{"compound": "RuS2", "space_group": "Pa-3", "system": "at T = 300 K", "method": "ML-r²SCAN", "median τph (heat carriers) [ps]": 20.3}
{"compound": "YNi2PaO6", "space_group": "P21/c", "system": "at 300 K", "method": "ML-r2SCAN+U", "median τph (heat carriers) [ps]": 9.3}
{"compound": "C18H12Cl3OP", "space_group": "P-1", "system": "at T = 300 K", "method": "ML-r²SCAN", "median τph (heat carriers) [ps]": 5.0}
{"compound": "Cs3IrF6", "space_group": "C2/m", "system": "at 300 K", "method": "ML-r²SCAN", "median τph (heat carriers) [ps]": 4.7}
{"compound": "NiSr2Te4S10Cl2", "space_group": "P4/mmm", "system": "at T = 300 K", "method": "ML-r2SCAN+U", "median τph (heat carriers) [ps]": 5.7}
{"compound": "Lu2CO", "space_group": "Pna2_1", "system": "at T = 300 K", "method": "ML-r²SCAN", "median τph (heat carriers) [ps]": 22.6}
{"compound": "AlBr3", "space_group": "R-3c", "system": "at T = 300 K", "method": "ML-r²SCAN", "median τph (heat carriers) [ps]": 8.0}
{"compound": "USrO4", "space_group": "Pbcm", "system": "at T = 300 K", "method": "ML-r²SCAN", "median τph (heat carriers) [ps]": 2.51}
{"compound": "InScTeS2", "space_group": "P2_1/m", "system": "at T = 300 K", "method": "ML-r2SCAN+rVV10", "median τph (heat carriers) [ps]": 16.7}
{"compound": "AlCl3", "space_group": "C2/m", "system": "at T = 300 K", "method": "ML-r2SCAN+rVV10", "median τph (heat carriers) [ps]": 8.3}
{"compound": "Al2BaTe2S2", "space_group": "C2", "system": "at T = 300 K", "method": "ML-r2SCAN+rVV10", "median τph (heat carriers) [ps]": 10.0}
{"compound": "Cd2YAuO6", "space_group": "Fm-3m", "system": "at 300 K", "method": "ML-r²SCAN", "median τph (heat carriers) [ps]": 5.1}
{"compound": "InZnON", "space_group": "Pca2_1", "system": "at T = 300 K", "method": "ML-r²SCAN", "median τph (heat carriers) [ps]": 50}
{"compound": "ZrBa3F10", "space_group": "Cmcm", "system": "at T = 300 K", "method": "ML-r²SCAN", "median τph (heat carriers) [ps]": 1.43}
{"compound": "Bi2Ba3TeO9", "space_group": "P2_1", "system": "at T = 300 K", "method": "ML-r²SCAN", "median τph (heat carriers) [ps]": 3.71}
{"compound": "NdSeF", "space_group": "P21/c", "system": "at 300 K", "method": "ML-r2SCAN+rVV10", "median τph (heat carriers) [ps]": 8.1}
{"compound": "Al3NaRb2F12", "space_group": "P2_1/m", "system": "at T = 300 K", "method": "ML-r²SCAN", "median τph (heat carriers) [ps]": 0.88}
{"compound": "SrBaGeO4", "space_group": "C2/c", "system": "at T = 300 K", "method": "ML-r²SCAN", "median τph (heat carriers) [ps]": 3.74}
{"compound": "TcNd6O12", "space_group": "R-3", "system": "at T = 300 K", "method": "ML-r²SCAN", "median τph (heat carriers) [ps]": 11.0}
{"compound": "Zn4Pt2Ag", "space_group": "P2/m", "system": "at T = 300 K", "method": "ML-r²SCAN", "median τph (heat carriers) [ps]": 7.7}
{"compound": "ordered In0.2Al0.8Sb", "space_group": "Imm2", "system": "at T = 300 K", "method": "ML-r2SCAN+rVV10", "median τph (heat carriers) [ps]": 144}
{"compound": "Sr2NBr", "space_group": "R-3m", "system": "at T = 300 K", "method": "ML-r2SCAN+rVV10", "median τph (heat carriers) [ps]": 6.2}
{"compound": "FeMnSrO6", "space_group": "P312", "system": "at T = 300 K", "method": "ML-r²SCAN", "median τph (heat carriers) [ps]": 6.2}
{"compound": "Cd4BeMg4S9", "space_group": "P2_1", "system": "at T = 300 K", "method": "ML-r2SCAN+rVV10", "median τph (heat carriers) [ps]": 61}